Surrogate-model predictions for known or invented materials (not simulated directly):

formula & space group & functional & estimated electronic band gap [eV] \\
\hline
K₂Sc₂NpS₆ & C2/m & ML-HSE06 hybrid DFT & 2.8 \\
Rh(NO₃)₃ & R-3c & ML-GW (G0W0 from r2SCAN) & 4.1 \\
K₂Ba₂Mg₃Ge₂O₈ & C2 & ML-G0W0 with spin-orbit coupling & 4.6 \\
GdHIBr & C2/c & ML-HSE06 hybrid DFT & 4.0 \\